Q: What does ML-r2SCAN give for Cr3O4 (P63/m)?
A: The ΔEf is -2.15 eV/atom.